Surrogate-model predictions

When Ag on La's site next to Ge on La's site in hexagonal La2O3 (space group P-3m1) is calculated with surrogate HSE06 (remark: shallow levels aren't counted), the transition level below conduction band (+2/+1) is 4.97 eV.

When a complex of a Ca vacancy and Ni on the Ca site (VCa–NiCa) in cubic calcium fluoride (space group Fm-3m, No. 225) is calculated with surrogate HSE06, the binding energy (positive if they attract) (Ni_Ca(0) + v_Ca(-1) → Ni_Ca–v_Ca(-1)) is 0.85 eV.

When a complex of Mg on the Zr site and In on the Zr site (MgZr–InZr) in baddeleyite (zirconium dioxide) is calculated with estimated HSE06 (remark: shallow levels aren't counted), the transition level above valence band (0/-1) is 1.01 eV.

When a complex of Sb on a lattice site and F on a lattice site (SbSi–FSi) in silicon is calculated with ML-predicted HSE06, the binding energy (positive if they attract) (F_Si(-1) + Sb_Si(+1) + e⁻ → F_Si–Sb_Si(-1)) is 1.63 eV.

When a complex of Ni at an interstitial site and Mo on the Hf site (Ni(i)–Mo(Hf)) in monoclinic hafnia (space group P21/c, No. 14) is calculated with ML-predicted HSE06 (remark: shallow levels aren't counted), the transition level above valence band (-3/-4) is 5.65 eV.

We ran surrogate HSE06 on vanadium hopping between interstitial positions in zincblende zinc sulphide (q = +2) and found that its migration barrier is 1.22 eV.

When a complex of Zr on the Al site and Si on the N site (ZrAl–SiN) in aluminum nitride is calculated with ML-HSE06, the binding energy (positive if they attract) (Si_N(+1) + Zr_Al(+1) → Si_N–Zr_Al(+2)) is -0.17 eV.

When S on C's site next to interstitial Na in 4H-SiC (space group P63mc) is calculated with estimated HSE06 (remark: shallow levels aren't counted), the transition level below conduction band (+3/+2) is 1.23 eV.

We ran ML-estimated HSE06 on a complex of Sr on the B site and B on the N site (SrB–BN) in h-boron nitride (space group P63/mmc, No. 194) (remark: shallow levels aren't counted) and found that its transition level below conduction band (-2/-3) is 0.37 eV.

We ran ML-estimated r2SCAN on Cl migration by the interstitial mechanism in Y2O3 (space group Ia-3) (bixbyite, charge -1) and found that its migration barrier is 1.56 eV.

We ran ML-predicted HSE06 on a complex of Li at an interstitial site and Cl on a lattice site (Li(i)–Cl(Ge)) in germanium (remark: shallow levels aren't counted) and found that its transition level above valence band (+1/0) is 0.39 eV.

When a complex of Fe at an interstitial site and C at an interstitial site (Fe(i)–C(i)) in low quartz (silicon dioxide) is calculated with ML-HSE06 (remark: shallow levels aren't counted), the transition level below conduction band (+2/+1) is 5.92 eV.

We ran estimated HSE06 on Fe on Si's site next to Hf on Si's site in ZrSiO4 (space group I41/amd) (remark: shallow levels aren't counted) and found that its transition level above valence band (-1/-2) is 4.92 eV.

When F migration by the vacancy mechanism in Ir (space group Fm-3m) (fcc, on Ir's site, paired with a vacancy of Ir) is calculated with ML-predicted r2SCAN, the migration barrier is 1.45 eV.

We ran estimated HSE06 on a complex of Sr on the Ti site and Cu on the Ti site (SrTi–CuTi) in anatase titania and found that its binding energy (positive if they attract) (Cu_Ti(-1) + Sr_Ti(-2) → Cu_Ti–Sr_Ti(-3)) is 0.39 eV.

We ran estimated HSE06 on a complex of F at an interstitial site and Be at an interstitial site (F(i)–Be(i)) in gallium(III) nitride and found that its binding energy (positive if they attract) (Fermi level at the valence band's top) is 0.16 eV.

We ran estimated HSE06 on C on O's site next to interstitial Na in MgO (space group Fm-3m) and found that its binding energy (positive if they attract) (C_O(-1) + Na_i(+1) → C_O–Na_i(0)) is 0.83 eV.

We ran surrogate HSE06 on a complex of W on the Ga site and Ta on the Ga site (WGa–TaGa) in gallium(III) arsenide (remark: shallow levels aren't counted) and found that its transition level above valence band (+1/0) is 0.97 eV.

When Cl hopping between interstitial positions in rhombohedral LAO (q = +3) is calculated with ML-predicted HSE06, the migration barrier is 2.18 eV.

When Cd on Si's site next to Zn on Ge's site in zinc-blende SiGe (space group F-43m) (an ordered alloy) is calculated with estimated HSE06 (remark: shallow levels aren't counted), the transition level above valence band (-2/-3) is 1.09 eV.

We ran ML-estimated r2SCAN on Mo hopping between interstitial positions in orthorhombic disilicon dinitride oxide (q = 0) and found that its migration barrier is 0.65 eV.

When vacancy-assisted diffusion of substitutional F on Te sites in zinc telluride (q = +1) is calculated with surrogate r2SCAN, the migration barrier is 1.9 eV.

We ran ML-HSE06 on Pt on C's site next to Ti on C's site in C (space group Fd-3m) and found that its binding energy (positive if they attract) (Fermi level at the conduction band's bottom) is 1.66 eV.

When F on Sb's site next to a vacancy of Ga in zinc-blende GaSb (space group F-43m) is calculated with surrogate HSE06, the binding energy (positive if they attract) (Fermi level at mid-gap) is 1.89 eV.

We ran estimated HSE06 on Ar hopping between interstitial positions in zircon-type hafnium orthosilicate (q = -2) and found that its migration barrier is 0.65 eV.

When a complex of Be at an interstitial site and Ge on the Ga site (Be(i)–Ge(Ga)) in monoclinic IGZO (space group P2/m, No. 10) (alloy in an ordered configuration) is calculated with ML-estimated HSE06, the binding energy (positive if they attract) (between neutral defects) is -0.61 eV.

We ran ML-predicted HSE06 on S on O's site next to Si on Sc's site in cubic Sc2O3 (space group Ia-3) (remark: shallow levels aren't counted) and found that its transition level above valence band (+1/-1) is 5.08 eV.

When Ga on Mo's site next to interstitial F in 2H-MoS2 (space group P63/mmc) is calculated with ML-predicted HSE06, the binding energy (positive if they attract) (Ga_Mo(-2) + F_i(-1) → Ga_Mo–F_i(-3)) is -0.59 eV.

We ran ML-HSE06 on a complex of H at an interstitial site and Sc on the Zr site (H(i)–Sc(Zr)) in monoclinic ordered Hf0.5Zr0.5O2 (space group Pc, No. 7) (alloy in an ordered configuration) (remark: shallow levels aren't counted) and found that its transition level above valence band (0/-2) is 4.2 eV.

We ran ML-predicted HSE06 on F on O's site next to interstitial Be in alpha-quartz GeO2 (space group P3121) and found that its binding energy (positive if they attract) (F_O(+1) + Be_i(+2) → F_O–Be_i(+3)) is -1.09 eV.

When a complex of Si on the Al site and Si on the Al site (SiAl–SiAl) in θ-aluminum oxide (space group C2/m, No. 12) is calculated with ML-predicted HSE06 (remark: shallow levels aren't counted), the transition level above valence band (0/-2) is 6.53 eV.

We ran ML-predicted r2SCAN on vanadium hopping between interstitial positions in aluminum arsenide (q = 0) and found that its migration barrier is 1.61 eV.